Throughout this document, values are a machine-learned model's estimates of what the named functional would produce, not calculations or measurements. Some random noise has been added.

If you need the neutral-pair binding energy for the Mn interstitial and an interstitial Au atom in adjacent positions in the Ge (Fd-3m) lattice, ML-HSE06 gives 0.7 eV.
We report the ML-r2SCAN segregation energy (negative when the best interface site is more stable than a site inside the semiconductor) for interstitial Zn at the interface of SiGe(110) with an overlayer of Pd (remark: an idealized interface) as about -2.5 eV.
ML-r2SCAN puts the work of separation for B-ended aluminium diboride-type NbB2(0001) coated with Au(111), with F at 0.92 monolayer coverage at the boundary (remark: not checked against measurements) at 0.17 J/m².
ML-HSE06 | a single C2V defect in Si after capturing one Ti atom in an interstitial position (remark: all defects neutral) | incremental interstitial binding energy | 4.6 eV
In this work, the segregation energy for the Pd (fcc)/Si(110) heterointerface hosting one Mn atom in an interstitial position (remark: an idealized interface) at the ML-r2SCAN level is -2.6 eV.
In the case of one F atom in an interstitial position held at a vacancy whose nearest neighbours include one Mg in germanium, the trapping energy (energy released when the neutral cluster binds one more neutral interstitial) from ML-HSE06 is 2.4 eV.
For the Ni(111)/cubic perovskite-type KTaO3(110) interface with B at 0.67 monolayer coverage (remark: this method failed a lab check: a work of adhesion's change between two substrates), the relaxed work of separation at the ML-r2SCAN+rVV10 level of theory is about 1.6 J/m².
The interface segregation energy (lowest-energy interface site minus semiconductor bulk site) that ML-r2SCAN assigns to the Cr interstitial at the interface of SiGe(110) with an overlayer of Mo (remark: an idealized interface) is -2.9 eV.
Density functional theory with ML-HSE06 puts the trap binding energy (last interstitial only, all species neutral, positive if trapped) for the defect in silicon made by adding one Al atom in an interstitial position to the vacancy-centred N2V cluster at 4.37 eV.
If ML-HSE06 is used for a single Ti interstitial in the first coordination shell of the Ta_Si substitutional defect in 3C-SiC, the resulting neutral complex binding energy is about 1.00 eV.
The value we adopt for the ML-r2SCAN+rVV10 separation energy per unit area (after relaxation, impurity kept on the side that minimizes the energy) of the Ta(110)/orthorhombic perovskite-type YAlO3(100) interface after the addition of N at a dose of 3.9e14 cm^-2 (remark: this method failed a lab check: a work of adhesion's change between two substrates) is about 1.9 J/m².
Going by ML-r2SCAN, the best-site segregation energy for the N-on-Si substitution at the interface of SiGe(001) with an overlayer of YSe (relaxed from COD 1538958) (remark: an idealized interface) should be -0.44 eV.
For bixbyite Y2O3 with the H_O substitutional defect sitting right next to In substituting for Y, ML-HSE06 gives the neutral-pair binding energy as 0.2 eV.
The predicted work of adhesion (energy per area to part the interface into relaxed surfaces, leaving the impurity where the energy is lower) for Ni(111) on ilmenite-type ZnTiO3(0001) with H at 6.0 atoms per nm² where the two meet (remark: not checked against measurements), using ML-r2SCAN, is 0.5 J/m².
With ML-r2SCAN+rVV10, the work of separation (relaxed separated slabs minus the joined interface, per unit area, with the impurity on its preferred side) for the Sr(001)-on-rock salt-type ZrC(001) interface carrying O at a coverage of 2.50 ML (remark: this method has passed no lab check, and failed one on pairs that react) is about 1.2 J/m2.
With ML-r2SCAN, the segregation energy for Al substituting for Ge at the plane of contact between CaSi and Ge(110) (remark: an idealized interface) is -0.2 eV.
Next is a complex of S at a site normally held by Si and Fe at a site normally held by Ge at nearest-neighbour separation in SiGe, ordered as zinc blende (the real alloy is random), where ML-HSE06 puts the defect binding energy (pair and separate parts all uncharged, positive means bound) at about 2.49 eV.
